Estimates, from a fitted model

For each compound: ML-estimated highest phonon frequency [THz]; ML-estimated room-temperature thermal conductivity [W m⁻¹ K⁻¹]; ML-estimated bulk modulus [GPa]
Ca3Te4Pb6O20: 22.6 1.54 100
H14O16Se3: 87.2 1.52 17
ClO4ReSr: 28.3 1.73 34
Mg2Cd3Cl10: 9.05 1.65 24
Sr2Fe0.9215Bi0.0485Te0.89O6 (C2/m): 22.8 3.32 160
CuMoSe4: 10.1 2.70 33
CoO6RuSr3: 20.0 2.00 120
F4KMoN: 29.5 1.30 15
BaSn(GeSe3)3: 9.25 0.53 27
CrMo3Se6: 9.90 2.79 77
O5SrTb2Zn: 19.9 2.00 130
KTaSn3O9: 26.3 3.49 110
Sr2Sc0.5FeIn0.5O5: 21.3 3.04 130
Bi4S12Sc3Y: 10.3 0.76 51
Na3O8Ta (I-42m): 26.3 1.70 45
BiClEuF4: 13.4 0.92 49
Ru0.8Co0.2O2: 22.2 9.7 250
Sb2Te2.6O0.4: 7.99 0.83 38
Mo2O9SiZn: 32.2 2.39 53
NaBr0.4I0.6: 4.28 1.22 18
Ti4Ru2O: 15.1 5.1 230
Mg2Sb: 7.49 5.2 39
Ca2FI3: 8.46 1.58 18
CaO6PtTb2: 19.9 2.42 160